| compound | theory | remark | Young modulus [GPa] |
|---|---|---|---|
| titanium-aluminum-phosphorus metallic glass (60 at.% Ti, 30 at.% Al and 10 at.% P) | ML-r²SCAN | a learned potential made the glass; the modulus is about 15% above a fully relaxed glass's | 132 |
| amorphous Al64C14N13B9 at 2.284 g/cm³ | ML-r2SCAN+rVV10 | a learned potential made the glass | 146 |
| a-Bi₀.₈Ta₀.₂Ox | ML-r2SCAN+rVV10 | a learned potential made the glass | 51.1 |
| Fe₀.₆₄B₀.₂₂W₀.₁₄ metallic glass | ML-r²SCAN | a learned potential made the glass; the modulus is about 15% above a fully relaxed glass's | 190 |
| a-Sn₀.₈Al₀.₁₁In₀.₀₉Ox | ML-r2SCAN+rVV10 | a learned potential made the glass | 132 |
| amorphous Ti36Ga18Se46 | ML-r2SCAN+rVV10 | a learned potential made the glass | 62 |
| amorphous Sb19Ge9Te50Se22 | ML-r2SCAN+rVV10 | a learned potential made the glass | 19.2 |
| a-Ge₀.₉₁P₀.₀₅Zr₀.₀₄Ox | ML-r2SCAN+rVV10 | a learned potential made the glass | 45.9 |
| a-Sb₀.₆₂Te₀.₃₈ | ML-r2SCAN+rVV10 | a learned potential made the glass | 25.2 |
| a-Ge₀.₄₉Se₀.₃₂Si₀.₁₉ | ML-r2SCAN+rVV10 | a learned potential made the glass | 55 |
| Co₀.₇₃Fe₀.₁₁Ta₀.₁₁Cu₀.₀₅ metallic glass | ML-r²SCAN | a learned potential made the glass; the modulus is about 15% above a fully relaxed glass's | 161 |
| a-Al₀.₄₆S₀.₃₄Te₀.₂ | ML-r2SCAN+rVV10 | a learned potential made the glass | 44.0 |